ML-r²SCAN gives a (10-1)-oriented Cd3P2O8 surface in #4 an ionization energy of 7.1 eV. ML-r2SCAN with HSE06 band edges predicts that a ScSn2 contact to Si (110), with S segregation (remark: this method failed a lab check) has an electron barrier of 0.4 eV. ML-r²SCAN predicts that CaB2Sb2O7 in #186 has a predicted band gap of 3.5 eV. ML-r2SCAN with hybrid band edges gives a ScO0.91N0.39/Ga2AsSb gate stack (remark: a learned potential made the glass; this method failed a lab check) an electron barrier of 1.8 eV. an ML model of a learned potential gives amorphous 58.9SiO2·35.8SrO·5.3Sc2O3 a density of 3.3 g/cm³. ML-HSE06 predicts that a-Mn2Ge14Si10Te21Se53 (remark: a learned potential made the glass) has a predicted gap without tail states of 2.0 eV. ML-r²SCAN gives a (102)-oriented WHf6EuO16 surface in #1 (from the bulk band edges) an ionization energy of 4.1 eV. ML-r²SCAN gives a (11-22)-oriented SrB surface in #178 a surface energy of 0.5 J/m². ML-HSE06 gives a (001)-oriented PtBaH3 surface in #139 (from the bulk band edges) an ionization energy of 4.1 eV. ML-r2SCAN+rVV10 predicts that a (11-20)-oriented SnSi3Te4 surface in #160 has a surface energy of 0.4 J/m². ML-HSE06 with spin–orbit coupling gives a HgxMg1−xTe (x = 0.5)/In0.1875Al0.6875Ga0.125Sb heterostructure on a (110) MgTe substrate (remark: this method failed a lab check) an electron barrier from the first layer into the second of 0.4 eV. ML-r2SCAN+rVV10 with HSE06 band edges gives 1L-PdSe2 contacted by In (001) (remark: this method failed a lab check) an electron barrier of 0.7 eV. ML-HSEsol predicts that Na4SnTe4 in Cmcm has a predicted band gap of 1.6 eV. ML-HSE06 gives Bi2SrLi4 in #166 a predicted band gap of 0.9 eV. ML-HSE06 predicts that Cr2Sr3S9 in #15 has a predicted band gap of 1.1 eV. ML-r²SCAN predicts that a neutral Bi vacancy in BiPbO3 in #148 (in the bismuth-rich limit) has a formation energy of 4.4 eV. an ML model of a dielectric-dependent hybrid with spin–orbit coupling gives a β-AlGaO3/β-Al1.5In0.25Ga0.25O3 heterostructure on a (010) β-Al0.5Ga1.5O3 substrate (remark: this method failed a lab check) a hole barrier from the first layer into the second of 0.2 eV. ML-r2SCAN+rVV10 predicts that a tetragonal TiAl3 (112)/rhombohedral Ga2O3 (01-12) junction (remark: this method failed a lab check) has a work of separation of 2.3 J/m². ML-r²SCAN predicts that CdAgLiSe2 in #156 has a shear modulus of 16 GPa. ML-r²SCAN predicts that TaYO4 in #12 has a hole mass of 4 m_e. ML-r²SCAN predicts that TaZr4C5 in #139 has a bulk modulus of 253 GPa. ML-r2SCAN+rVV10 gives In3PoBr7 in #156 an electron effective mass of 0.5 electron masses. ML-r²SCAN predicts that GaCoSbO4 in #84 has a shear modulus of 33 GPa. ML-r²SCAN predicts that Au4In8Zr5Ho10 in #10 has a shear modulus of 40 GPa. ML-r2SCAN+rVV10 with HSE06 band edges predicts that TiN (001) bonded to CaWO4 (112) has an electron barrier of 0.6 eV. ML-r2SCAN+U predicts that FeHf2O10As2 in #14 has an electron effective mass of 0.8 electron masses. ML-r²SCAN predicts that amorphous W73Co20Mo7 alloy (remark: a learned potential made the glass) has a formation energy of 0.4 eV/atom. ML-r²SCAN gives LaDySiIrO7 in #64 an electronic permittivity by r2SCAN of 5.7. ML-r2SCAN+rVV10 predicts that 1L-MoSi2N4 contacted by HfN (100) has a unrelaxed work of separation of 0.8 J/m². ML-r2SCAN+rVV10 predicts that a dilute Sn solute in Au in #166 has a heat of solution from its element of 0.1 eV. ML-r2SCAN with HSE06 band edges gives Zn on Se's site in La2ZnSe4 in Pnma (in the growth that favours it most) (remark: further charges may be stable) a formation energy with Fermi level in mid gap of 1.9 eV. ML-r²SCAN predicts that a (100)-oriented VMgLiO4 surface in #63 has a surface energy of 0.9 J/m².